Estimates, from a fitted model

compound | ML-estimated formation enthalpy [eV/atom]
Mn₂Cd: 0.04
tetragonal Ba₂Zr₆CuBr₁₇ (#87): -1.70
ZrSrGeO₅: -3.08
Ga₂Si₃: -0.02
Y₅Pt₃: -1.02
tetragonal Ag₄Cl₃ (#139): -0.51
cubic ZrCo₂Si (#225): -0.67
Na₃Cu: 0.11